Estimates, from a fitted model

For each compound: ML-estimated Debye temperature [kelvin]; ML-estimated isotropic shear modulus [gigapascals]; ML-estimated formation enthalpy [eV/atom]
LuB12Co4, 761, 160, -0.38
YbSnRh2, 253, 53, -0.79
Ta0.97Hf0.03, 258, 70, -0.03
Ta4Pd3Yb16, 135, 17, -0.20
Y11Cu4In9, 264, 36, -0.54
Yb0.3S0.7Cu1.86As2, 250, 30, -0.36
YRuO4, 511, 80, -2.32
Mg(CoPd)6, 349, 65, -0.12
Ho2Co3Si5, 469, 80, -0.73
AlBOs, 513, 160, -0.44
LuInNi2, 280, 49, -0.46
Ti1.48Ni2Sn1.52, 355, 62, -0.49
CrNb3O6, 524, 90, -2.57
Ba2HgMoO6, 286, 40, -2.33
TaReB, 433, 190, -0.57
CrSnPd3, 240, 45, -0.40
orthorhombic YB (Pnma), 440, 58, -0.54
CaMgPF, 482, 40, -2.25
NaGa, 262, 15, -0.17
Pr26Ge9Ru8, 185, 24, -0.59
Ho2TiSi4Ni4, 414, 74, -0.83
Si2Pd, 353, 47, -0.33
Eu2ZrGe8Sb24P2, 220, 27, -0.25
F2, 157, 3.5, -0.22